compound; theory; remark; result
film of monoclinic MgWO4(010) on monoclinic As2Se3(010); ML-r2SCAN+rVV10 with HSE06 band edges; -; CBM of MgWO4 relative to As2Se3 0.65 eV
R-3m RbNdSe2(0001) on I-42d SiO2(001); ML-r2SCAN+rVV10 with HSE06 band edges; 4f levels left out; CBM of RbNdSe2 relative to SiO2 0.27 eV
P-6m2 InSe(0001) on P42/mnm SnO2(110); ML-r2SCAN+rVV10 with HSE06 band edges; -; CBM of InSe relative to SnO2 1.15 eV
film of trigonal MgBr2(0001) on 4H SiC(10-10); ML-r2SCAN+rVV10 with HSE06 band edges; -; CBM of MgBr2 relative to SiC 0.45 eV